Within ML-r2SCAN with HSE06 band edges, a TiCu2Al/ZnO(10-10) Schottky junction (remark: this method failed a lab check) is found to have an electron barrier of -0.23 eV.
a ScRu/4H-SiC(000-1) Schottky junction was studied in ML-r²SCAN, where its interface energy equals 1.14 J/m².